K₁₀Hf₃Zr₂As₁₀O₄₀ [P2₁, #4]; ML-r²SCAN shifted to the HSE06 gap; direct contribution to the absorption coefficient at 589 nm 0.0 per μm
AlV₄Ga₂CoO₁₂ [Ibam, #72]; ML-r²SCAN+U shifted to the HSE06 gap; direct contribution to the absorption coefficient at 589 nm 0.0 per μm
LiAsSO6 [P-31c]; ML-r²SCAN shifted to the HSE06 gap; direct contribution to the absorption coefficient at 589 nm 0.0 per μm
LaBi₂O₄F [P1̄, #2]; ML-r²SCAN shifted to the HSE06 gap; direct contribution to the absorption coefficient at 589 nm 0.0 per μm
Na₆Li₆MgO₇ [R3̄, #148]; ML-r²SCAN+rVV10 shifted to the HSE06 gap; direct contribution to the absorption coefficient at 589 nm 0.0 per μm
GeRhF₅ [C2/c, #15]; ML-r²SCAN+rVV10 shifted to the HSE06 gap; direct contribution to the absorption coefficient at 589 nm 0.0 per μm
Cs₃NbSe₄ [P1̄, #2]; ML-r²SCAN+rVV10 shifted to the HSE06 gap; direct contribution to the absorption coefficient at 589 nm 0.0 per μm
Na₃BiAs₂S₆ [P1̄, #2]; ML-r²SCAN shifted to the HSE06 gap + SOC; direct contribution to the absorption coefficient at 589 nm 0.5 per μm
C2H10Cl2N2 [P-3]; ML-r²SCAN+rVV10 shifted to the HSE06 gap; direct contribution to the absorption coefficient at 589 nm 0.0 per μm
C₃₄H₂₈CaN₂O₈As₂ [C2, #5]; ML-r²SCAN+rVV10 shifted to the HSE06 gap; direct contribution to the absorption coefficient at 589 nm 0.0 per μm
RaSr3LaAgF12 [P-31c]; ML-r²SCAN shifted to the HSE06 gap; direct contribution to the absorption coefficient at 589 nm 0.0 per μm
Cs₅BrF₄ [R3̄m, #166]; ML-r²SCAN+rVV10 shifted to the HSE06 gap; direct contribution to the absorption coefficient at 589 nm 0.0 per μm
CsPbMoF₆ [Imma, #74]; ML-r²SCAN+U shifted to the HSE06 gap; direct contribution to the absorption coefficient at 589 nm 0.0 per μm
LaNaOS [Pcca, #54]; ML-r²SCAN shifted to the HSE06 gap; direct contribution to the absorption coefficient at 589 nm 0.0 per μm
NaCaAlF6·H2O [C2/c]; ML-r²SCAN shifted to the HSE06 gap; direct contribution to the absorption coefficient at 589 nm 0.0 per μm
Bi₂Te₂S [R3̄m, #166]; ML-r²SCAN+rVV10 shifted to the HSE06 gap; direct contribution to the absorption coefficient at 589 nm 36.3 per μm
K₃ZnCl₅ [I4/mcm, #140]; ML-r²SCAN+rVV10 shifted to the HSE06 gap; direct contribution to the absorption coefficient at 589 nm 0.0 per μm
Cs₂Rb₃LiSc₂H₁₂ [C2/c, #15]; ML-r²SCAN shifted to the HSE06 gap; direct contribution to the absorption coefficient at 589 nm 0.0 per μm
Li₈Np₇NbI₆Cl₄₂ [Fm3̄m, #225]; ML-r²SCAN shifted to the HSE06 gap; direct contribution to the absorption coefficient at 589 nm 5.5 per μm
Rb₆BaSrCl₅F₅ [P1, #1]; ML-r²SCAN+rVV10 shifted to the HSE06 gap; direct contribution to the absorption coefficient at 589 nm 0.0 per μm
Al₂₁O₂₃ [P3̄1m, #162]; ML-r²SCAN+U shifted to the HSE06 gap; direct contribution to the absorption coefficient at 589 nm 0.1 per μm
Li5NICl [P1]; ML-r²SCAN shifted to the HSE06 gap; direct contribution to the absorption coefficient at 589 nm 0.0 per μm
Sn2SbS2I3 [Cmc21]; ML-r²SCAN+rVV10 shifted to the HSE06 gap; direct contribution to the absorption coefficient at 589 nm 4.8 per μm
KTaOI₄ [C2, #5]; ML-r²SCAN shifted to the HSE06 gap; direct contribution to the absorption coefficient at 589 nm 4.3 per μm